Surrogate-model predictions

1. wurtzite gallium nitride in P6<sub>3</sub>mc, (C<sub>N</sub> + N<sub>i</sub>) complex: ML-estimated DFT-HSE06 binding energy of the complex (positive = bound) for neutral defects 2.59 eV
2. zinc-blende silicon carbide, (B<sub>Si</sub> + Cd<sub>Si</sub>) complex: ML-predicted DFT-HSE06 binding energy of the complex (positive = bound) for E<sub>F</sub> = E<sub>v</sub> + E<sub>g</sub>/2 0.16 eV
3. zinc-blende SiGe, defect pair of Ga incorporated on the Si sublattice and the vanadium interstitial, ordered arrangement of the alloy atoms: surrogate DFT-HSE06 binding energy of the complex (positive = bound) for Ga<sub>Si</sub>′ + vanadium<sub>i</sub><sup>•</sup> -> (Ga<sub>Si</sub>-vanadium<sub>i</sub>)<sup>×</sup> 0.51 eV
4. monoclinic HfO2 in P21/c, interstitial Cu next to interstitial O: ML-predicted DFT-HSE06 binding energy of the complex (positive = bound) for Cu<sub>i</sub><sup>••</sup> + O<sub>i</sub><sup>•</sup> -> (Cu<sub>i</sub>-O<sub>i</sub>)<sup>•••</sup> -0.01 eV